Task: estimate the ML-r²SCAN+rVV10 with HSE06 band edges result for a film of Pd(001) on ZnF2(110) (rutile structure).
Answer: φBn 1.85 eV

Q: What does ML-r²SCAN+rVV10 and PBEsol+U give for MnZn4Te4Se (space group I-4)?
A: The static k value is 10.9.

Task: estimate the ML-HSE06 result for P at the Se position in InGeSe (space group R-3m) (remark: further charges may be stable).
Answer: (0/−) level relative to the valence band maximum 0.02 eV

Q: What does ML-HSE06 give for WCuBa2O6 (space group R-3m)?
A: The estimated band gap is 3.08 eV.